Estimates, from a fitted model

For each compound: ML-estimated average volume per atom [Å³]; ML-estimated energy of formation [eV/atom]
PrUH3SeO7, 13.0 -2.2
Y2MgTh2 intermetallic, 31 -0.06
rubidium sodium plutonium chloride Rb2NaPuCl6, 31 -2.3
LiUAs2O9 (P-1, No. 2), 14.2 -2.1
uranium vanadium carbide U3V3C (Fd-3m, No. 227), 16.4 -0.19
U5V3H6O13F13, 12.3 -3.0
PuMn2Si2, 16.1 -0.54
hafnium uranium sulfide HfUS, 20 -1.2
USiMgO6, 13.5 -3.2
ThSn, 30 -0.70
UGeCaO6, 14.0 -2.9
rubidium uranium bismuth oxide RbUBiO6, 17.5 -2.2
UPb2SeO8, 15.8 -1.9
As3Rb2Se9Th, 30 -0.78
Pu0.1Pa0.9 intermetallic, 25 -0.05
uranium silver phosphide UAgP2, 18.6 -0.69